Machine-learning estimates, not calculations

According to surrogate r2SCAN+rVV10, Fm-3m LaMg3(100) on Pm-3n Mo3Si(100) has a work of separation of 2.76 J/m². At the surrogate r2SCAN+rVV10 level, the NaCl(100)/RbLaSe2(0001) interface shows a work of separation of 0.16 J/m². At the surrogate r2SCAN+rVV10 level, the YH2(111)/NbC(100) interface shows a work of separation of 2.08 J/m². According to surrogate r2SCAN+rVV10, the Cu3Ge(100)/GeS(100) interface (remark: this method failed a lab check: work of separation) has a work of separation of 0.83 J/m². According to surrogate r2SCAN+rVV10, the MoB2(10-14)/IrGe4(0001) interface has a work of separation of 2.73 J/m². According to surrogate r2SCAN+rVV10, the Cu3Sn(100)/TmIn3(111) interface has a work of separation of 1.88 J/m². At the surrogate r2SCAN+rVV10 level, the TaN(10-11) (P-6m2)/CaZrO3(100) interface (remark: this method failed a lab check: work of separation) shows a work of separation of 2.68 J/m². At the surrogate r2SCAN+rVV10 level, the TiGa3(112)/HoTl(110) interface shows a work of separation of 2.15 J/m². At the surrogate r2SCAN+rVV10 level, the V3B4(001)/LaMg(100) interface shows a work of separation of 2.43 J/m². At the surrogate r2SCAN+rVV10 level, I4/mmm La2BiO2(101) on R-3 SbI3(01-12) (remark: this method failed a lab check: work of separation) shows a work of separation of 1.27 J/m². At the surrogate r2SCAN+rVV10 level, the Ti3AlN(110)/Bi2MgO6(110) interface (remark: this method failed a lab check: work of separation) shows a work of separation of 9.3 J/m². At the surrogate r2SCAN+rVV10 level, the Dy(0001)/Li2O(111) interface (remark: this method failed a lab check: work of separation) shows a work of separation of 0.69 J/m². At the surrogate r2SCAN+rVV10 level, the HfC(100)/Ni2Si(100) interface shows a work of separation of 3.5 J/m². At the surrogate r2SCAN+rVV10 level, the Pa(110)/PbSe(100) interface (remark: this method failed a lab check: work of separation) shows a work of separation of 2.06 J/m². According to surrogate r2SCAN+rVV10, the Y3Ge5(001)/SrS(100) interface (remark: this method failed a lab check: work of separation) has a work of separation of 0.69 J/m². According to surrogate r2SCAN+rVV10, Na(110)/ZrSi2(001) (C49 structure) (remark: this method has passed no lab check, and failed one on pairs that react) has a work of separation of 1.05 J/m². According to surrogate r2SCAN+rVV10, the TaB2(10-11)/Nd(0001) interface has a work of separation of 2.89 J/m². At the surrogate r2SCAN+rVV10 level, the CoSi(111)/SrZn2P2(0001) interface (remark: this method failed a lab check: work of separation) shows a work of separation of 2.22 J/m². At the surrogate r2SCAN+rVV10 level, the Nb(110)/BeO(11-20) interface (remark: this method failed a lab check: work of separation) shows a work of separation of 1.28 J/m². According to surrogate r2SCAN+rVV10, the ErMg(100)/Fe(100) interface has a work of separation of 2.93 J/m². At the surrogate r2SCAN+rVV10 level, Y(0001) on TaN-ended Ta2N(10−11) (ε-Fe2N structure) (remark: this method has passed no lab check, and failed one on pairs that react) shows a work of separation of 3.1 J/m². At the surrogate r2SCAN+rVV10 level, Fm-3m PrH2(111) on Pm-3m NbIr3(100) shows a work of separation of 3.56 J/m². At the surrogate r2SCAN+rVV10 level, the RuSi(100)/CeO2(111) interface shows a work of separation of 1.77 J/m². According to surrogate r2SCAN+rVV10, the YOF(0001)/SrSe(100) interface has a work of separation of 0.32 J/m². At the surrogate r2SCAN+rVV10 level, Im-3m Fe(110) on P-421m BaTe3(100) (remark: this method failed a lab check: work of separation) shows a work of separation of 2 J/m². At the surrogate r2SCAN+rVV10 level, the CoGa(110)/TiAl(110) interface shows a work of separation of 3.29 J/m². At the surrogate r2SCAN+rVV10 level, the K(100)/Bi2Se3(0001) interface (remark: this method failed a lab check: work of separation) shows a work of separation of 0.79 J/m². According to surrogate r2SCAN+rVV10, the Fe2B(001)/ScAs(100) interface has a work of separation of 2.48 J/m². At the surrogate r2SCAN+rVV10 level, the Li3NbO4(110)/AgBr(110) interface shows a work of separation of 0.47 J/m². At the surrogate r2SCAN+rVV10 level, the RuSb2(110)/AgCl(110) interface shows a work of separation of 0.88 J/m². At the surrogate r2SCAN+rVV10 level, P4/mmm CuAu(110) on F-43m BP(110) (remark: this method failed a lab check: work of separation) shows a work of separation of 2.14 J/m². At the surrogate r2SCAN+rVV10 level, the Ar(110)/cubic ZnS(110) interface shows a work of separation of 0.17 J/m².